Estimated by a model fitted to DFT

Task: estimate the surrogate HSE06 hybrid DFT result for Hf on Al's site next to a vacancy of As in zinc-blende AlAs in F-43m.
Answer: E_bind (neutral defects, energy released on pairing) 2 eV

Task: estimate the estimated HSE06 hybrid DFT result for the complex formed by a substitutional tantalum impurity at the tungsten site and a substitutional yttrium impurity at the tungsten site in tungstenite (WS2) in P6_3/mmc, no. 194.
Answer: E_bind (neutral defects, energy released on pairing) 0.34 eV

Q: What does ML-predicted HSE06 hybrid DFT give for the complex formed by a substitutional arsenic impurity at the indium site and an interstitial fluorine atom in zinc blende InP in F-43m, no. 216?
A: The E_bind (Fermi energy at the valence band edge, energy released on pairing) is 0.26 eV.

Task: estimate the estimated r2SCAN meta-GGA result for Ru migration by the interstitial mechanism in HfSiO4 in I41/amd (zircon-type, charge +3).
Answer: migration barrier 1.47 eV

Q: What does surrogate HSE06 hybrid DFT give for the complex formed by a substitutional silver impurity at the silicon site and a substitutional titanium impurity at the silicon site in beta-Si3N4?
A: The E_bind (Ag(Si)′ + Ti(Si)× -> (Ag(Si)-Ti(Si))′, energy released on pairing) is 0.46 eV.

Q: What does ML-HSE06 hybrid DFT give for the complex formed by a substitutional germanium impurity at the carbon site and a substitutional tin impurity at the carbon site in zinc blende SiC?
A: The E_bind (neutral defects, energy released on pairing) is -0.37 eV.

Q: What does estimated HSE06 hybrid DFT give for C on Al's site next to Li on Al's site in wurtzite AlN in P63mc?
A: The E_bind (neutral defects, energy released on pairing) is 4.48 eV.

Task: estimate the surrogate r2SCAN meta-GGA result for gallium-vacancy-assisted migration of gallium-site molybdenum in Ga2O3 in C2/m, no. 12 (β-phase, q = 0).
Answer: migration barrier 2.83 eV

Q: What does surrogate HSE06 hybrid DFT give for the complex formed by a substitutional sodium impurity at the indium site and a substitutional tin impurity at the zinc site in ZnGaInO4 in P2/m, no. 10 (alloy in an ordered configuration)?
A: The E_bind (Fermi energy at the conduction band edge, energy released on pairing) is 1.31 eV.

Task: estimate the ML-HSE06 hybrid DFT result for the complex formed by substitutional tellurium and an interstitial oxygen atom in Ge-I.
Answer: E_bind (neutral defects, energy released on pairing) 0.11 eV

Task: estimate the ML-HSE06 hybrid DFT result for the complex formed by a substitutional zinc impurity at the germanium site and a germanium vacancy in tetragonal GeO2.
Answer: E_bind (neutral defects, energy released on pairing) 1.61 eV

Task: estimate the estimated r2SCAN meta-GGA result for oxygen-vacancy-assisted migration of oxygen-site arsenic in Sc2O3 in Ia-3, no. 206 (bixbyite, q = -1).
Answer: migration barrier 3.19 eV